Surrogate-model predictions for real and hypothetical materials:

Compound; Space group; Case; Theory; Result
(0001)-oriented Na₂Rh₃Al surface; R-3m; -; an ML model of the study of adsorption in HSE06 (starting from r2SCAN's structures); energy of sulfur adsorption with the Heyd–Scuseria–Ernzerhof (HSE06) functional -2.40 eV
(0 0 1)-oriented Li₃Ni₄CoS₈ surface; C2/m; -; an ML model of the study of adsorption in HSE06 (starting from r2SCAN's structures); energy of hydrogen adsorption with the Heyd–Scuseria–Ernzerhof (HSE06) functional -0.41 eV
(0001)-oriented Tl₂PtSrAcN surface; P-3m1; -; ML-r2SCAN meta-GGA; fluorine adsorption energy calculated with the r²SCAN functional -1.35 eV
(0 0 1)-oriented Sc₁₂ZrZn₃ surface; P4/mmm; -; ML-RPBE; E_ads(N) from RPBE -3.50 eV
(1 1 0)-oriented Zr₁₄N₁₉ surface; C2/m; -; ML-RPBE; E_ads(H) from RPBE -1.13 eV
(0001)-oriented AcHf₂C₃ surface; P6₃/mmc; -; ML-RPBE; E_ads(N) from RPBE -0.69 eV
(10-10)-oriented Ba₂IrO₄ surface; P-62m; -; ML-RPBE; E_ads(N) from RPBE 1.62 eV
rhodium dioxide (RhO₂); P6/mmm; (10-11) slab; an ML model of the study of adsorption in HSE06+D4 (starting from r2SCAN's structures); HSE06-D4 adsorption energy of CO -1.74 eV
(1 1 0)-oriented Li₆ZnMn₇O₁₆ surface; P-1; -; ML-r2SCAN meta-GGA; adsorption energy of NH₃ calculated with the r²SCAN functional -0.94 eV
YHf2Sn; Cmcm; (100) surface; ML-RPBE; E_ads(H) from RPBE -1.00 eV
Cs18Ti11Cr11Co4S4; Cmmm; (120) surface; ML-RPBE; ΔE_OH* (RPBE) -1.33 eV
(1 1 0)-oriented BaZrO(TeO₃)₂ surface; Ama2; -; an ML model of the study of adsorption in HSE06 (starting from r2SCAN's structures); energy of fluorine adsorption with the Heyd–Scuseria–Ernzerhof (HSE06) functional 1.04 eV
(1 0 3)-oriented YCoGe₃ surface; I4mm; -; ML-r2SCAN meta-GGA; hydrogen adsorption energy calculated with the r²SCAN functional -0.30 eV
(0 1 1)-oriented Zr₄GaB₇ surface; Imm2; -; an ML model of the study of adsorption in HSE06 (starting from r2SCAN's structures); CO adsorption energy (HSE06) -2.09 eV
(0 1 0)-oriented MnPtCd surface; Imm2; -; ML-RPBE; E_ads(H) from RPBE -0.14 eV
CoPt7P8; P-1; (1-11) surface; an ML model of the study of adsorption in HSE06 (starting from r2SCAN's structures); energy of oxygen adsorption with the Heyd–Scuseria–Ernzerhof (HSE06) functional 0.21 eV
(0001)-oriented Hf₁₈TiSi₃Sn₁₀Mo surface; P-31c; -; ML-r2SCAN meta-GGA; carbon adsorption energy calculated with the r²SCAN functional 1.11 eV
(1 1 1)-oriented Ti₂FeCo₈Pd surface; P4/mmm; -; ML-RPBE; E_ads(N) from RPBE -1.09 eV
(02-21)-oriented Y₂AgIn₃ surface; R-3m; -; an ML model of the study of adsorption in HSE06 (starting from r2SCAN's structures); energy of hydrogen adsorption with the Heyd–Scuseria–Ernzerhof (HSE06) functional -0.57 eV
(1 0 3)-oriented HgP surface; I4₁md; -; ML-r2SCAN meta-GGA; sulfur adsorption energy calculated with the r²SCAN functional -0.45 eV
(0 1 0)-oriented NbPdZn surface; Pnma; -; an ML model of the study of adsorption in HSE06 (starting from r2SCAN's structures); CO adsorption energy (HSE06) -1.81 eV
MoB; Cmcm; (130) surface; an ML model of the study of adsorption in HSE06 (starting from r2SCAN's structures); CO adsorption energy (HSE06) -1.66 eV
(0 0 1)-oriented FePd₅Cr surface; P4/mmm; -; ML-RPBE; E_ads(O) from RPBE 0.67 eV
(1 0 0)-oriented NiRh₂Cu surface; I-4m2; -; ML-r2SCAN meta-GGA; hydrogen adsorption energy calculated with the r²SCAN functional -0.66 eV
(1 0 0)-oriented Ta₁₀GaSb₆Mo₇ surface; I4/mmm; -; ML-r2SCAN meta-GGA; fluorine adsorption energy calculated with the r²SCAN functional -2.15 eV
(1 0 2)-oriented MgAl₂GeN₄ surface; I-42m; -; ML-RPBE; ΔE_OH* (RPBE) -0.23 eV
(0 0 1)-oriented PtMg₂Bi surface; P4/mmm; -; ML-r2SCAN meta-GGA; adsorption energy of OH calculated with the r²SCAN functional -0.76 eV
(1 1 1)-oriented Cs₆BaF₈ surface; Fm-3m; -; an ML model of the study of adsorption in HSE06 (starting from r2SCAN's structures); CO adsorption energy (HSE06) -0.31 eV
(1 1 2)-oriented LaPd₇P₂ surface; I4/mmm; -; ML-r2SCAN meta-GGA; adsorption energy of OOH calculated with the r²SCAN functional 2.79 eV
(0001)-oriented Sr₂CuZn₂P₃ surface; P6₃/mmc; -; an ML model of the study of adsorption in HSE06+D4 (starting from r2SCAN's structures); HSE06-D4 adsorption energy of CO -0.54 eV
(21-31)-oriented YCr₅ surface; P6/mmm; -; ML-r2SCAN meta-GGA; oxygen adsorption energy calculated with the r²SCAN functional -2.91 eV
(1 0 -1)-oriented Zr₁₀NbV₁₇S₄₈ surface; C2/m; -; ML-RPBE; E_ads(H) from RPBE 0.04 eV